At the ML-HSE06 hybrid DFT level, Hg<sub>2</sub>Sn<sub>6</sub>MgAs<sub>6</sub> (C2/m) shows an estimated band gap of 0.00 eV.
At the ML-r2SCAN meta-GGA level, V<sub>3</sub>TaHfO<sub>12</sub> (C2/m) shows a hole effective mass m<sub>p</sub>* of 5.0 m_0.
According to ML-r2SCAN+rVV10, amorphous Zr68Si32 oxynitride with 23% N (remark: a learned potential made the glass) has an E of 129 GPa.
According to ML-r2SCAN+rVV10 with HSE06 band edges, the IrAs<sub>3</sub>(100) (Im-3)/Mg<sub>2</sub>NF(001) (I4<sub>1</sub>/amd) interface has a valence-band edge of the film above that of the substrate of 2.13 eV.
At the ML-HSE06+D3 level, GaBaCsSb<sub>2</sub> (I-4m2) shows a ΔE<sub>f</sub> of -0.71 eV atom⁻¹.
According to ML-r2SCAN+rVV10, BaO-ended BaSnO<sub>3</sub>(001) covered by Al<sub>3</sub>Sc(111) (remark: this method failed a lab check) has a work of separation of 0.84 J/m2.
According to ML-r2SCAN meta-GGA, a (111)-oriented surface of PdMgTh (P4/nmm) has an E<sub>vac</sub> − E<sub>F</sub> of 3.38 eV.
According to ML-r2SCAN meta-GGA, Pd<sub>8</sub>Ge (Cmmm) has an average linear thermal expansion coefficient at 300 K of 12.9 ppm/°C.
According to ML-r2SCAN+rVV10 with HSE06 band edges, the Cd(0001)/single-layer BiOCl contact (remark: this method failed a lab check) has an n-type Schottky barrier height of -0.36 eV.
At the ML-r2SCAN meta-GGA level, Sm4O4S3 (Amm2) shows an electron band mass of 0.41 m_0.
At the ML-r2SCAN meta-GGA level, the (110) surface of MgZrAu2 (P4/mmm) shows a surface energy γ of 1.25 J/m2.
According to ML-r2SCAN+rVV10 with HSE06 band edges, the MgSe(100) (Fm-3m)/ZrO<sub>2</sub>(001) (P4<sub>2</sub>/nmc) interface has a valence-band edge of the film above that of the substrate of 3.18 eV.
According to ML-r2SCAN meta-GGA, GaAl<sub>2</sub>TiMgN<sub>5</sub> (I-42m) (remark: without LO-TO splitting) has an ω<sub>max</sub>(Γ) of 785 cm⁻¹.
According to ML-HSE06 hybrid DFT, VLaSr<sub>2</sub>O<sub>5</sub> (Ima2) has an ion-clamped dielectric constant of 4.16.
At the ML-r2SCAN meta-GGA level, V<sub>2</sub>SnO<sub>7</sub> (Pa-3) shows a shear modulus of 31.2 GPa.
According to ML-r2SCAN+rVV10, AcLaTl<sub>2</sub>S<sub>4</sub> (P2/m) (T = 300 K) has an isotopically pure lattice thermal conductivity of 1.12 W m-1 K-1.
At the ML-r2SCAN+rVV10 on a learned potential's paths level, V<sub>Bi</sub> migration in BiSbSe<sub>3</sub> (P2/m) (ion charge: 3, path: the easiest) shows an E<sub>m</sub> of 1.27 eV.
At the ML-HSE06 + SOC level, the junction between ZnS<sub>1−x</sub>Se<sub>x</sub> (x = 0.5625) and Al<sub>x</sub>Ga<sub>1−x</sub>As (x = 0.25) (substrate: Ge(110)) (remark: this method failed a lab check) shows a valence-band edge of the first layer above that of the second layer of -1.04 eV.
According to ML-HSE06 + SOC, the junction between Al<sub>0.625</sub>Ga<sub>0.375</sub>As<sub>0.5</sub>Sb<sub>0.5</sub> and Al<sub>0.5</sub>Ga<sub>0.5</sub>As<sub>0.25</sub>Sb<sub>0.75</sub> (substrate: InP(110)) (remark: this method failed a lab check) has a conduction-band edge of the second layer above that of the first layer of -0.11 eV.
According to ML-r2SCAN+rVV10, melt-quenched amorphous Al<sub>0.67</sub>Sr<sub>0.23</sub>Ti<sub>0.1</sub>O<sub>1.435</sub> (remark: a learned potential made the glass) has an E of 98 GPa.
At the ML-r2SCAN meta-GGA level, NbRh on α-Ga2O3(11-20) shows an interface energy E<sub>int</sub> of -1.53 J/m2.
At the ML-r2SCAN meta-GGA level, melt-quenched amorphous B<sub>0.41</sub>Ti<sub>0.31</sub>Sc<sub>0.28</sub>O<sub>1.655</sub> (remark: a learned potential made the glass) shows a static relative permittivity ε<sub>r</sub> of 13.9.
At the ML-r2SCAN meta-GGA level, a (310)-oriented surface of La<sub>6</sub>Ca<sub>4</sub>O<sub>13</sub> (I-43m) shows a DFT-r2SCAN adsorption energy of atomic hydrogen of -0.18 eV.
At the ML-r2SCAN with HSE06's shift level, amorphous In7Ga4Se65Ta24 (remark: a learned potential made the glass; this method failed a lab check) shows an estimated Tauc gap energy E<sub>T</sub> of 1.81 eV.
According to ML-r2SCAN meta-GGA, a film of Cd on In<sub>2</sub>AsP(110) has an interface energy E<sub>int</sub> of 0.49 J/m2.
According to ML-HSE06 hybrid DFT, BiLaTe<sub>3</sub> (R3m) has an estimated band gap of 1.36 eV.
At the ML-r2SCAN with HSE06 band edges level, the O vacancy in CaSr<sub>2</sub>Ge<sub>2</sub>O<sub>7</sub> (P-42<sub>1</sub>m) (remark: further charges may be stable) shows a (0/+) defect level above the top of the valence band of 2.05 eV.
At the ML-r2SCAN+rVV10 with HSE06 band edges level, LaOBr(001) covered by Au(111) shows an n-type Schottky barrier height of 2.13 eV.
At the ML-r2SCAN+rVV10 level, melt-quenched amorphous Y<sub>0.8</sub>Al<sub>0.2</sub>O<sub>1.5</sub> (remark: a learned potential made the glass) shows a formation energy of -3.72 eV atom⁻¹.
At the ML model of a learned potential level, melt-quenched amorphous SrSiYTiO<sub>x</sub>N<sub>y</sub> (Sr:Si:Y:Ti = 45:34:15:6, O:N = 69:31) shows a density ρ of 4.03 g/cm³.
According to ML-HSE06 hybrid DFT, As at the S position in CrBeRbS<sub>3</sub> (Amm2) (remark: further charges may be stable) has an acceptor ionization energy (-/0) of 1.23 eV.
At the ML-r2SCAN+rVV10 with HSE06 band edges level, the In<sub>2</sub>Ge<sub>2</sub>O<sub>7</sub>(010) (C2/m)/PbSe(110) (Fm-3m) interface shows a valence-band edge of the film above that of the substrate of -3.36 eV.